Estimated by a model fitted to DFT

Task: estimate the ML-estimated HSE06 result for a complex of calcium substituting for aluminum and substitutional tin on the aluminum sublattice in alpha-Al2O3 (space group R-3c) (remark: shallow levels aren't counted).
Answer: thermodynamic charge transition level (0/-2) from the valence band 6.21 eV

Task: estimate the ML-HSE06 result for the As_N-Ta_B complex in c-BN (remark: shallow levels aren't counted).
Answer: thermodynamic +2/+1 level above the valence band 3.15 eV

Task: estimate the ML-estimated HSE06 result for the nearest-neighbour pair of As occupying one Ga site and the F_i defect in InGaZnO4 (space group P2/m) (an ordered alloy) (remark: shallow levels aren't counted).
Answer: ε(+1/-1) above the valence band maximum 2.89 eV

Task: estimate the ML-predicted HSE06 result for a nearest-neighbor pair of interstitial F and Be on the Si site in α-quartz SiO2 (remark: shallow levels aren't counted).
Answer: +1/0 charge-state transition energy above the VBM 0.74 eV